Surrogate-model predictions

According to ML-r²SCAN+rVV10, β-Mo2N(001)/cubic TiC(100) has an ideal work of separation (W_sep) of 4.8 J m⁻².
According to ML-r²SCAN+rVV10, orthorhombic Rb2ZnCl4(001)/tetragonal AgYTe2(100) has an ideal work of separation (W_sep) of 0.34 J m⁻².
According to ML-r²SCAN+rVV10, Pnma CuSbS2(001) on Fm-3m SrO(100) has an ideal work of separation (W_sep) of 0.67 J m⁻².
At the ML-r²SCAN+rVV10 level, trigonal Co2AlSi2(11-20)/fcc Al(111) shows an ideal work of separation (W_sep) of 2.61 J m⁻².